A machine-learned model estimated all of the following values to approximate the stated functional; they are not calculations or measurements. Some random noise has been added.

The surrogate r2SCAN prediction for the segregation energy of an extra molybdenum atom between lattice sites at the plane of contact between amorphous Ga₂O₃ and Si₃Ge(001) (remark: an idealized interface; a learned potential made the glass) is -0.59 eV.
Going by surrogate HSE06, the E$_{bind}$ (neutral pair from neutral constituents, energy cost of separating the pair) for a H$_{\mathrm{As}}$-Ag$_{\mathrm{B}}$ pair in zinc-blende BAs should be 2.65 eV.
The predicted binding energy (positive if they attract) (between neutral defects) for Mg on Si's site next to vanadium on Si's site in diamond cubic Si (Fd-3m), using surrogate HSE06, is 2.30 eV.
In this work, the binding energy (positive if bound) for neutral pair from neutral constituents for a complex of Si-site Ge and an O interstitial (Ge_Si–O_i) in β-Si3N4 at the surrogate HSE06 level is 0.4 eV.
We consider the nitrogen interstitial at the plane of contact between Cr and Si(111) (remark: an idealized interface), for which the surrogate r2SCAN dopant segregation energy is -1.4 eV.
As for a cluster of one Sb and two Te substituted next to a vacancy in diamond cubic Si (Fd-3m), the cluster binding energy (isolated neutral vacancy and dopants minus the neutral cluster) with surrogate HSE06 comes out at 7.5 eV.
For the interface between Pt(001) and ZnO(101̄0) containing sulfur at an areal density of 7.2 nm^-2 (remark: this method failed a lab check: a work of adhesion's change between two substrates), the surrogate r2SCAN+rVV10 work of separation is 0.8 J m-2.
Evaluating the trap binding energy (last interstitial only, all species neutral, positive if trapped) for an extra iron atom between lattice sites attached to the SV cluster in diamond cubic Si with surrogate HSE06 gives 3.0 eV.
Surrogate HSE06 puts the complex binding energy (energy released on pairing) for neutral defects for the (Nb_Y–Pt_Y) defect complex in cubic yttrium sesquioxide at 1.7 eV.
What does surrogate HSE06 give for the total association energy (energy released when the vacancy and all dopants come together, all species neutral) of the In2V complex in diamond cubic Si? 3.45 eV.
According to surrogate r2SCAN, the interfacial dopant segregation energy for a single sulfur interstitial at the boundary between Si(111) and a film of NiGe (MnP type) (remark: an idealized interface) equals -1.4 eV.
We report the surrogate r2SCAN interfacial segregation energy for Ca₅Ge₃ on Ge(001) with a single nitrogen interstitial at the interface (remark: an idealized interface) as about -3.7 eV.
Based on surrogate r2SCAN, the relaxed work of separation for a film of Pb(001) on Ta-terminated TaB₂(0001) with 5.1 atoms/nm² of manganese at the interface (remark: not checked against measurements) is estimated at 2.2 J m-2.
According to surrogate r2SCAN, the relaxed interfacial work of separation for a layer of Au(001) on a substrate of Al-terminated Nb₂AlC(0001) with 0.42 ML of fluorine sandwiched between them (remark: not checked against measurements) equals about 1.5 J m-2.
For the Cr-Cl pair (Cr_Ge–Cl_i) in diamond-cubic Ge, we find the surrogate HSE06 Eb for neutral defects (energy released on pairing) to be 1.20 eV.
At the surrogate r2SCAN+rVV10 level, the work of adhesion (energy per area to part the interface into relaxed surfaces, leaving the impurity where the energy is lower) for a layer of In(101) on a substrate of HfN(001) with 1.1e15 atoms/cm² of chlorine sandwiched between them (remark: this method has passed no lab check, and failed one on pairs that react) is 1.0 J m-2.
According to surrogate HSE06, the association energy for neutral pair from neutral constituents (energy cost of separating the pair) for the Fe_La–Vac_O complex in hexagonal La2O3 (P-3m1) equals about 1.3 eV.
